TaIr3Mn2 (space group P4/mmm) was studied in ML-DFT (r2SCAN), where its θ$_{D}$ equals 367 K.
Ra3CaS4 (space group Cmmm) was studied in ML-DFT (r2SCAN), where its r2SCAN band gap before spin-orbit correction equals 2.5 eV.
BaP (space group P$\bar{6}$2m, no. 189) (for T = 300 K) was studied in ML-DFT (r2SCAN), where its κ$_{lat}$ (grain size 100 nm) equals 1.8 W/m·K.
Within ML-DFT (r2SCAN), O$_{8}$Sb$_{2}$SrZr (space group C2/m, no. 12) is found to have a predicted dE_g/d ln V of -2.0 eV.
Within ML-r2SCAN+rVV10, Cd$_{4}$Mg$_{3}$SnTe$_{8}$ (space group P$\bar{1}$, no. 2) is found to have a pressure derivative of the band gap of -38 meV/GPa.
AgCa$_{2}$Zn$_{16}$ (space group R3m, no. 160) was studied in ML-DFT (r2SCAN), where its ε$_{2}$ at 1.5 eV excluding the intraband (Drude) term equals 27.
C$_{3}$WZr$_{3}$ (space group Cmcm, no. 63) was studied in ML-DFT (r2SCAN), where its reflectance dip wavelength equals 485 nm.
Na5AsS4Br2 (space group Amm2) was studied in ML-r2SCAN+rVV10, where its DOS effective mass m*$_{DOS}$ (holes) equals 3.1 m₀.
Within ML-DFT (r2SCAN), Ca$_{4}$Pt$_{4}$Si$_{3}$ (space group C2/c, no. 15) is found to have a Debye velocity of 2.6 km s⁻¹.
Br$_{2}$O$_{12}$Se$_{4}$Sn$_{5}$ (space group P$\bar{1}$, no. 2) was studied in ML-r2SCAN+U, where its vibrational Helmholtz energy A$_{vib}$ at 50 K equals 54 meV per atom.
LaZrTaO6 (space group P-31c) was studied in ML-DFT (r2SCAN), where its energy offset between the first and second valence bands equals 0.01 eV.
Within ML-DFT (r2SCAN), ScRh7As2 (space group I4/mmm) is found to have a lightness in the CIE L*a*b* color space of 81.
Within ML-DFT (r2SCAN), Cu$_{3}$ErInSc$_{2}$Ta$_{2}$ (space group P3m1, no. 156) (remark: 4f moments left out) is found to have a Fermi-level spin polarization of 3 %.
Within ML-r2SCAN+rVV10, Cu (111) bonded to rock salt-type SrO (001) (remark: this method failed a lab check) is found to have a Young contact angle θ$_{Y}$ of 122 deg.
Within ML-DFT (r2SCAN), CuIr$_{4}$P$_{3}$Y$_{2}$ (space group P$\bar{4}$m2, no. 115) is found to have a ρλ along the worst axis of 44 ×10⁻¹⁶ Ω m².
Within ML-r2SCAN+rVV10, Al$_{3}$Sc (111) bonded to delafossite-type PdCoO$_{2}$ (01$\bar{1}$2) (remark: this method failed a lab check) is found to have a Young contact angle θ$_{Y}$ of 7 deg.
Within ML-r2SCAN+rVV10 with HSE06 band edges, P4/nmm PrSF(001) on Pn-3m Cu2O(110) (remark: 4f levels left out) is found to have an electron barrier from Cu$_{2}$O into PrSF of -1.5 eV.
Li$_{2}$Se$_{3}$U (space group C2/m, no. 12) was studied in ML-r2SCAN+rVV10, where its maximum spin moment within an atomic sphere equals 2.0 μB.
AlIr$_{2}$ZnZr$_{4}$ (space group Cmmm, no. 65) was studied in ML-DFT (r2SCAN), where its reflectance dip wavelength equals 444 nm.
Au$_{2}$Ge$_{2}$Mg$_{5}$ (space group Cmce, no. 64) was studied in ML-DFT (r2SCAN), where its ε$_{2}$ at 1.5 eV excluding the intraband (Drude) term equals 31.
CuInSe$_{8}$Ti$_{4}$ (space group F$\bar{4}$3m, no. 216) was studied in ML-DFT (r2SCAN), where its vibrational Helmholtz energy A$_{vib}$ at 200 K equals 5 meV per atom.
a cubic LuS (100) contact on cubic AlP (110) was studied in ML-r2SCAN+rVV10 with HSE06 band edges (remark: this method failed a lab check), where its Φ$_{Bp}$ equals 1.5 eV.
Within ML-DFT (r2SCAN), LaYMo2N6 (space group Pbcn) is found to have a predicted minimum vertical gap between the valence and conduction bands of 1.9 eV.
BaNi2S3 (space group P41212) was studied in ML-DFT (r2SCAN), where its DOS effective mass m*$_{DOS}$ (holes) equals 3.3 m₀.
Ba$_{2}$Hg$_{2}$PtS$_{5}$ (space group C2/m, no. 12) was studied in ML-DFT (r2SCAN), where its energy offset between the first and second valence bands equals 0.13 eV.
Within ML-DFT (r2SCAN), S$_{3}$Sc$_{2}$ (space group R$\bar{3}$c, no. 167) is found to have a vibrational Helmholtz energy A$_{vib}$ at 200 K of 26 meV per atom.
FeLiSe$_{2}$ (space group P1, no. 1) was studied in ML-r2SCAN+rVV10 and r2SCAN, where its magnitude of d$_{h}$ equals 1.2 pC/N.
PtInSn (space group Pnma) was studied in ML-DFT (r2SCAN), where its DFT+SOC formation energy equals -0.5 eV/atom.
orthorhombic YF$_{3}$ (010)/cubic Mg$_{3}$NF$_{3}$ (100) was studied in ML-r2SCAN+rVV10, where its dipole potential step across the interface equals 0.6 eV.
Within ML-DFT (r2SCAN), Sc$_{9}$Si$_{2}$Y (space group P4/mmm, no. 123) is found to have an ε$_{2}$ at 1 eV excluding the intraband (Drude) term of 36.
ordered Al$_{0.875}$In$_{0.125}$ (space group I4/mmm, no. 139) was studied in ML-DFT (r2SCAN), where its DOS(E$_{F}$) equals 0.38 per eV per atom.
BeCd$_{4}$Se$_{5}$ (space group I$\bar{4}$, no. 82) was studied in ML-r2SCAN+rVV10 and r2SCAN, where its maximum IR mode intensity equals 766 km/mol.